Properties predicted by machine learning for materials that may not exist

ML-BEEF-vdW, on RPBE's structures predicts that the (115) surface of CeIr2B2 [Fddd] has an adsorption energy of H by BEEF-vdW of -0.63 eV.
ML-RPBE predicts that a (11-20) slab of Ba3LaB3O9 [R-3] has an adsorption energy of H by RPBE of 0.82 eV.
ML-r2SCAN meta-GGA gives the (112) surface of YNi2Sn2 [P4/nmm] an adsorption energy of H2O by r2SCAN of -0.85 eV.
an ML model of the study of adsorption in HSE06 (starting from r²SCAN's structures) gives a (211) slab of La6AsPN [I4/mmm] an adsorption energy of H by HSE06 of -1.07 eV.